Calculated results with some random noise added

[approximate hybrid DFT (HSE06)] monoclinic HfO2, Cu_i–Sr_Hf: E_b (Sr_Hf^- + Cu_i^2+ → (Sr_Hf–Cu_i)^+, energy released on pairing) = 1.01 eV